Estimates, from a fitted model

# ML-estimated energy of formation [eV/atom]
TaGe3: -0.22
CuNbO5H3: -1.65
Rb2NaLuCl6: -2.44
Cs2CdCuCl6: -1.61
DyNb2I13: -0.70
calcium ferrite-type strontium scandate: -3.73
K4W3Si4O17: -2.60
Sc0.36Zr0.4F3.64: -3.49